Estimated by a model fitted to DFT

film of perovskite Ti3AlN(110) on cubic Mo3Si(110)
functional: surrogate r2SCAN+rVV10
work of separation: 5.55 J/m²

R-3m Bi(01-12) on Pm-3m NdZn(110)
functional: surrogate r2SCAN+rVV10
work of separation: 1.68 J/m²

film of TaN(10-10) [P-6m2] on cubic AgBr(100)
functional: surrogate r2SCAN+rVV10
remark: this method failed a lab check: work of separation
work of separation: 0.64 J/m²

film of cubic C(110) on trigonal SiO2(10-11)
functional: surrogate r2SCAN+rVV10
work of separation: 2.36 J/m²